Rough figures, taken from calculations and perturbed at random.

The value we adopt for the approximate r²SCAN migration barrier for 3D percolation of Co migration by the interstitial mechanism in CdTe (F-43m, zinc-blende, charge +2, unpaired electrons: 3) is 0.52 eV.
As for diffusion of Ni-site W via Ni vacancies in orthorhombic nickel monosilicide, the migration barrier along [0 1 0] with approximate r²SCAN comes out at 1.92 eV.
Going by approximate HSE06, the migration barrier for 3D percolation for Ge diffusing interstitially in 3C-silicon carbide (charge state 0) should be about 1.8 eV.
Evaluating the migration energy in the (0 0 1) plane for Ta diffusing interstitially in wurtzite beryllium oxide (charge state +5) (remark: r2SCAN's barrier changed by +0.32 eV from the smaller supercell to the larger, so it may not be converged in the cell's size; In r2SCAN another form that isn't compact lies up to 0.2 eV below the one that the barrier counts from) with approximate HSE06 gives about 2.14 eV.
Q: What is the approximate r²SCAN migration barrier for 3D percolation for diffusion of In-site Sc via In vacancies in zinc-blende indium phosphide (charge state -3)? A: about 2.1 eV.
Our approximate r²SCAN estimate of the migration barrier along [0 0 1] for Si diffusing interstitially in rutile titanium dioxide (charge state +4) is about 0.1 eV.
Method: approximate r²SCAN; property: migration barrier for 3D percolation; structure: Cu diffusing interstitially in zinc-blende boron arsenide (charge state +1); value: about 1.3 eV.
Approximate r²SCAN predicts the migration barrier for 3D percolation for As diffusing interstitially in bixbyite scandium oxide (charge state -1) to be about 1.02 eV.
For N migration by the vacancy mechanism in MoS2 (P63/mmc, bulk 2H, on S's site, paired with a vacancy of S, charge -1, unpaired electrons: 2), the migration energy in the (0 0 1) plane at the approximate r²SCAN level of theory is 2.55 eV.
Q: What is the approximate HSE06 migration barrier for 3D percolation for H diffusing interstitially in zinc-blende gallium antimonide (charge state +1)? A: 0.34 eV.
For the migration barrier for 3D percolation of Ti diffusing interstitially in zinc-blende indium phosphide (charge state +4), approximate HSE06 yields about 2.62 eV.
The table lists the approximate HSE06 migration barrier for 3D percolation for P diffusing interstitially in bixbyite yttrium oxide (charge state -1) as about 0.8 eV.
As for Nb migration by the vacancy mechanism in Ni (Fm-3m, fcc, on Ni's site, paired with a vacancy of Ni), the migration barrier for 3D percolation with approximate r²SCAN comes out at 1.4 eV.
Within approximate r²SCAN, the migration barrier along [1 0 0] for H migration by the interstitial mechanism in HfO2 (Pca21, polar orthorhombic, charge -1) comes to about 0.60 eV.
For reference, the approximate r²SCAN migration energy in the (0 0 1) plane for Si diffusing interstitially in bulk 2H-tungsten diselenide (charge state 0) is 1.6 eV.
In the case of Sb diffusing interstitially in hexagonal lanthanum oxide (charge state -1), the migration energy in the (0 0 1) plane from approximate r²SCAN is about 0.23 eV.
If approximate HSE06 is used for diffusion of O-site S via O vacancies in α-quartz germanium dioxide (charge state 0) (remark: The program warned of excitonic_instability at the lowest form or on the highest hop, so an electronic state may not be the lowest; At the highest saddle the closed shell isn't the lowest electronic state), the resulting migration barrier along [0 0 1] is about 4.23 eV.
